ML-HSE06 predicts that monoclinic BiZnVO5 (P21/c) has a refractive index (RI) of 2.08.

ML-r2SCANh, of the electrons alone, at long wavelengths predicts that hexagonal NdTa7O19 (P-6c2) has a refractive index (RI) of 2.18.